Estimated by a model fitted to DFT

Q: What does ML-predicted HSE06 give for a Zn substitutional on Ga paired with the Ni interstitial in β-Ga₂O₃ (C2/m)?
A: The binding energy Eb ((Zn_Ga–Niᵢ)′ formed from Zn_Ga′ + Niᵢ×, energy cost of separating the pair) is 0.39 eV.

Q: What does ML-predicted HSE06 give for Si on S's site next to a vacancy of S in 2H-MoS2 (P63/mmc)?
A: The binding energy Eb ((Si_S–V_S)′′ formed from Si_S′ + V_S′, energy cost of separating the pair) is 0.58 eV.